the β-(Al₀.₇₅In₀.₂₅)₂O₃/β-(In₀.₁₂₅Ga₀.₈₇₅)₂O₃ heterojunction, coherently strained to (010)-oriented β-Al₀.₅Ga₁.₅O₃ was studied in an ML model of a dielectric-dependent hybrid + spin-orbit coupling (remark: this method failed a lab check), where its valence band offset E_v(β-Al₁.₅In₀.₅O₃) − E_v(β-In₀.₂₅Ga₁.₇₅O₃) equals -0.19 eV. the β-Al₁.₅In₀.₂₅Ga₀.₂₅O₃/β-Al₀.₅In₀.₅GaO₃ heterojunction, coherently strained to (001)-oriented β-In₀.₅Ga₁.₅O₃ was studied in an ML model of a dielectric-dependent hybrid + spin-orbit coupling (remark: this method failed a lab check), where its valence band offset E_v(β-Al₁.₅In₀.₂₅Ga₀.₂₅O₃) − E_v(β-Al₀.₅In₀.₅GaO₃) equals -0.41 eV.